Surrogate-model predictions

| formula | space group | system | theory | result |
|---|---|---|---|---|
| monoclinic HfO2 | P21/c | N on O's site next to interstitial Hf | surrogate HSE06 | binding energy Eb for (N_O-Hfᵢ)× from N_O′ + Hfᵢ• (> 0 is attractive) 0.71 eV |
| diamond cubic Si | Fd-3m | substitutional N dopant complexed with a Li interstitial | surrogate HSE06 | binding energy Eb for neutral defects (> 0 is attractive) 1.45 eV |